Estimated by a model fitted to DFT

surrogate HSE06 run on Si3N4 (P63/m), interstitial Zn atoms [0], β-phase finished: energy barrier for diffusion (excluding formation) = 0.13 eV